{"formula": "Zr-doped hcp-Co at 700 K", "xc": "ML-DFT-r2SCAN", "free energy of segregation to grain boundaries [eV]": -0.9}